Neural-network predictions for possibly hypothetical materials.

amorphous La0.79Hf0.16Ta0.05O1.13N0.34 by ML-r2SCAN+rVV10 (remark: a learned potential made the glass) => dens. 6.80 g/cc
amorphous B2O3/Al2O3-doped WO3 (16.7 mol% B2O3 and 6.8 mol% Al2O3) by ML-r2SCAN+rVV10 (remark: a learned potential made the glass) => dens. 4.58 g/cc
amorphous Co44Si28Ti28 oxide by ML-r2SCAN+rVV10 (remark: a learned potential made the glass) => dens. 3.80 g/cc
amorphous Ta2O5-GeO2-SiO2 (31.2 mol% GeO2 and 27 mol% SiO2, balance Ta2O5) by ML-r2SCAN+rVV10 (remark: a learned potential made the glass) => dens. 5.77 g/cc